Machine-learning estimates, not calculations

formula; theory; remark; work of separation [J m-2]
P63/mmc MoTe2(0001) on Fm-3m Li2S(111); surrogate r²SCAN+rVV10; -; 0.28
ScB2 (11-20) on a ZnGeN2 (010) substrate; surrogate r²SCAN+rVV10; this method failed a lab check: work of separation; 3.21